SrZnGe (P-6m2)
functional: ML-DFT (r2SCAN)
lightness (L*): 74.5

W₄VSe₁₀ (R3m, No. 160)
functional: ML-r²SCAN+rVV10
lightness (L*): 67.3

Al₃PdCo₂ (P4̄, No. 81)
functional: ML-r²SCAN+rVV10
lightness (L*): 71.0

MgAu3As (I4mm)
functional: ML-DFT (r2SCAN)
lightness (L*): 81.2

Ca2Ga5Ge3 (Ibam)
functional: ML-DFT (r2SCAN)
lightness (L*): 82.1

ScCd₅Pd₆ (P2/m, No. 10)
functional: ML-DFT (r2SCAN)
lightness (L*): 78.8

Sn3Te2S (C2/c)
functional: ML-r²SCAN+rVV10
lightness (L*): 85.9

La₂C₂Te (C2/c, No. 15)
functional: ML-DFT (r2SCAN)
lightness (L*): 63.3

Rh₂CaB₂O (I4/mmm, No. 139)
functional: ML-DFT (r2SCAN)
lightness (L*): 73.7

Ca3Y4Cu9As3 (P4/mnc)
functional: ML-DFT (r2SCAN)
lightness (L*): 73.1

AlZr₅P₂ (I4/mcm, No. 140)
functional: ML-DFT (r2SCAN)
lightness (L*): 75.5

Pt₂PdMg₆ (P3̄m1, No. 164)
functional: ML-DFT (r2SCAN)
lightness (L*): 84.0

ZrBi₂BTeAu (Pccm, No. 49)
functional: ML-DFT (r2SCAN)
lightness (L*): 76.7

CuPdNiGe (Pc, No. 7)
functional: ML-DFT (r2SCAN)
lightness (L*): 78.2

ZnFe₃Sr₂Si₄ (P4̄m2, No. 115)
functional: ML-DFT (r2SCAN)
lightness (L*): 73.7

In₄AlSbS₈ (R3m, No. 160)
functional: ML-DFT (r2SCAN)
lightness (L*): 58.5

Na₃Hf₅ScH₄Au (R3̄m, No. 166)
functional: ML-DFT (r2SCAN)
lightness (L*): 75.2

AlAg₅Ba₆ (I4/mmm, No. 139)
functional: ML-DFT (r2SCAN)
lightness (L*): 64.4

CuCo2Te4 (Fd-3m)
functional: ML-DFT (r2SCAN)
lightness (L*): 74.5

Ta₂TiSi₂ (P4/mbm, No. 127)
functional: ML-DFT (r2SCAN)
lightness (L*): 77.1

Mo₃Cr₂Nb₃ (Immm, No. 71)
functional: ML-DFT (r2SCAN)
lightness (L*): 82.2

MgIrAl (P-62m)
functional: ML-DFT (r2SCAN)
lightness (L*): 82.6

Zn₂MgIn₂ (C2/m, No. 12)
functional: ML-DFT (r2SCAN)
lightness (L*): 92.7

Al₄MgZr (F4̄3m, No. 216)
functional: ML-DFT (r2SCAN)
lightness (L*): 83.5

Zn₄Y₃ (I4/mmm, No. 139)
functional: ML-DFT (r2SCAN)
lightness (L*): 77.9

RuCo₃Sc₂ (R3̄m, No. 166)
functional: ML-DFT (r2SCAN)
lightness (L*): 81.8

In₃W₂V₄O₃ (C2/c, No. 15)
functional: ML-DFT (r2SCAN)
lightness (L*): 77.0

Ti₆Sb₂N (C2/m, No. 12)
functional: ML-DFT (r2SCAN)
lightness (L*): 76.5

Pt₃RuLa₂Ge₄ (P4̄m2, No. 115)
functional: ML-DFT (r2SCAN)
lightness (L*): 75.6

As₄BiSb₂Se (P2/m, No. 10)
functional: ML-r²SCAN+rVV10
lightness (L*): 92.4

Pt₄Rh (I4/m, No. 87)
functional: ML-DFT (r2SCAN)
lightness (L*): 90.0

Sn₂CuPt₉ (P4/mmm, No. 123)
functional: ML-DFT (r2SCAN)
lightness (L*): 84.3